Rough figures, taken from calculations and perturbed at random

{"formula": "monoclinic HfO2", "case": "complex of calcium replacing a hafnium atom and lutetium in place of one hafnium atom", "xc": "approximate HSE06", "remark": "the host may rearrange around Ca_Hf–Lu_Hf(+1); the host may rearrange around Ca_Hf–Lu_Hf(0)", "transition level above valence band (+1/0) [eV]": 0.11}